Surrogate-model predictions

* P63/mmc Ru(10-10) on P6/mmm YbSi2(10-11): surrogate r2SCAN+rVV10 work of interfacial separation 4.02 J m-2
* VB2 (10-11)/SiGe (110) junction: surrogate r2SCAN+rVV10 (remark: this method failed a lab check: work of separation) work of interfacial separation 2.11 J m-2